ML-r2SCAN+rVV10 predicts that an I4/mmm TiGa3(001)/Pnma YScO3(100) junction (remark: this method failed a lab check) has a work of separation of 1.55 J/m². ML-r2SCAN+rVV10 gives a P42/nmc ZrO2(100)/P-31m SrSb2O6(11-20) junction (remark: this method failed a lab check) a work of separation of 1.99 J/m². ML-r2SCAN+rVV10 predicts that a Fm-3m Pt(111)/Pa-3 MgSe2(100) junction (remark: this method failed a lab check) has a work of separation of 1.73 J/m². ML-r2SCAN+rVV10 gives an I4/mcm W5Si3(100)/P-6m2 WC(10-10) junction, coincidence cell 3 (remark: this method failed a lab check) a work of separation of 3.43 J/m². ML-r2SCAN+rVV10 predicts that P63/mmc Zr(10-11) on Pnma SrCaGe(001) (remark: this method failed a lab check) has a work of separation of 1.76 J/m². ML-r2SCAN+rVV10 gives R-3c CaCO3(0001) on P3221 SiO2(10-11), fit 2 (remark: this method failed a lab check) a work of separation of 2.24 J/m². ML-r2SCAN+rVV10 predicts that a Fm-3m SrF2(110)/R-3c RhF3(10-14) junction (remark: this method failed a lab check) has a work of separation of 1.61 J/m². ML-r2SCAN+rVV10 predicts that a Pnma BiCuS2(001)/P-3m1 CaCd2P2(0001) junction (remark: this method failed a lab check) has a work of separation of 0.63 J/m².